Values estimated by a neural network for possibly hypothetical materials (not calculations)

[ML-r2SCAN with HSE06 band edges] NASICON-type BaZr4(PO4)6, Cl_O (remark: further charges may be stable): transition level ε(0/-1) measured from the VBM = 4.57 eV
[ML-DD-RSH-CAM] SrY2Si3O10 (P-1), Tb_Sr (remark: further charges may be stable; 4f levels left out): transition level ε(0/-1) measured from the VBM = 7.96 eV
[ML-r2SCAN+rVV10 with HSE06 band edges] ScSbSe3 (R3m), Cl_Se (remark: further charges may be stable): transition level ε(0/-1) measured from the VBM = 1.10 eV
[ML-DD-RSH-CAM] SrTl2GeS4 (P3221), V_Tl (remark: further charges may be stable): transition level ε(0/-1) measured from the VBM = 0.20 eV
[ML-DD-RSH-CAM] Ag7TaS6 (Pc), W on Ta's site (remark: further charges may be stable): transition level ε(0/-1) measured from the VBM = 1.81 eV
[ML-HSE] ordered In0.25Al0.75As (P-43m), O_As (remark: further charges may be stable): transition level ε(0/-1) measured from the VBM = 1.18 eV
[ML-DD-RSH-CAM] ZnAl2Te4 (I-4), V_Te (remark: further charges may be stable): transition level ε(0/-1) measured from the VBM = 1.80 eV
[ML-DD-RSH-CAM] NbBi3O6F2 (I41/amd), O_F (remark: further charges may be stable): transition level ε(0/-1) measured from the VBM = 1.31 eV